## monoclinic Pt8Ag3InNp8 (Cm, monoclinic)
ML-r²SCAN results
plasma energy ħω_p: 1.67 eV

## Pd3S2 (Pnma)
ML-HSE results
estimated band gap: 0.00 eV

## a-Al2O3–crystalline PtW interface, with 7 O/nm² at the interface
ML-r²SCAN results
remark: a learned potential made the glass; this method failed a lab check
WF_eff: 5.93 eV

## Pt(100)/BaSnF6(11-20) junction
ML-r2SCAN+rVV10 results
remark: this method failed a lab check
work of separation: 0.41 J m⁻²

## Co(0001)–rutile-structured TiO2(101) interface
ML-r2SCAN+rVV10 with HSE06 band edges results
Schottky barrier height for electrons: 0.54 eV

## orthorhombic Ga32As8P23N (C222, orthorhombic)
ML-r2SCANh results
enthalpy of formation: -0.50 eV atom⁻¹

## monoclinic NpK5O6 (C2/m, monoclinic), Ba-on-K substitution
ML-HSE results
remark: further charges may be stable
E(0/-) - E_VBM: 3.43 eV

## amorphous magnesium lanthanum oxide (Mg0.82La0.18O1.09)
ML-r²SCAN results
remark: a learned potential made the glass
low-frequency dielectric constant: 13.9